Approximate values from a learned model for real and hypothetical materials (not calculations).

We ran ML-r2SCAN+rVV10 on P63/mmc NbSe2(0001) on Pnma BeAl2O4(010) (remark: this method failed a lab check) and found that its work of separation is 0.40 J/m2.

We ran ML-r2SCAN+rVV10 on a Cu(100)/YOF(0001) junction (remark: this method failed a lab check) and found that its work of separation is 0.48 J/m2.

We ran ML-r2SCAN+rVV10 on a LaMg(100)/BAs(110) junction (remark: this method failed a lab check) and found that its work of separation is 2.27 J/m2.

When R-3m SrCN2(01-12) on R-3 CaPtF6(01-12) is calculated with ML-r2SCAN+rVV10 (remark: this method failed a lab check), the work of separation is 0.70 J/m2.

When a Co2Si(001)/MgTe(10-10) junction, fit 2 is calculated with ML-r2SCAN+rVV10 (remark: this method failed a lab check), the work of separation is 1.29 J/m2.

When a VB2(10-11)/rhombohedral InSe(0001) junction is calculated with ML-r2SCAN+rVV10 (remark: this method failed a lab check), the work of separation is 0.45 J/m2.

We ran ML-r2SCAN+rVV10 on an orthorhombic CaSnO3(010)/MoO3(100) junction (remark: this method failed a lab check) and found that its work of separation is 0.53 J/m2.

We ran ML-r2SCAN+rVV10 on a Ti3AlC(100)/TlErS2(0001) junction (remark: this method failed a lab check) and found that its work of separation is 0.62 J/m2.

When a ZrNi3(10-11)/HfS2(0001) junction is calculated with ML-r2SCAN+rVV10 (remark: this method failed a lab check), the work of separation is 1.75 J/m2.

We ran ML-r2SCAN+rVV10 on Fd-3m YNi2(110) on R-3m Bi2GeTe4(0001) (remark: this method failed a lab check) and found that its work of separation is 2.14 J/m2.

We ran ML-r2SCAN+rVV10 on a Ti2AlN(0001)/SiO2(001) [P4_12_12] junction (remark: this method failed a lab check) and found that its work of separation is 3.23 J/m2.

When a BaSnO3(100)/Cu(111) junction, fit 3 is calculated with ML-r2SCAN+rVV10 (remark: this method failed a lab check), the work of separation is 1.73 J/m2.